Learned estimates of DFT results for materials that may not exist:

At the ML-r2SCAN with HSE06 band edges level, Fe(Cu) in monoclinic YCuTeS (P2_1/c, No. 14) (remark: further charges may be stable) shows an E(0/+1) - E_VBM of 0.72 eV.
According to ML-HSE06, S(i) in cubic MgS (magnesium sulfide) (Fm-3m, No. 225) (remark: further charges may be stable) has an E(0/+1) - E_VBM of 0.73 eV.
At the ML-HSE06 level, F(Se) in triclinic In3AsSe6 (P-1, No. 2) (remark: further charges may be stable) shows an E(0/+1) - E_VBM of 1.24 eV.
According to ML-DD-RSH-CAM, Co(Mg) in monoclinic Ba2Mg3F10 (C2/m, No. 12) (remark: further charges may be stable) has an E(0/+1) - E_VBM of 4.86 eV.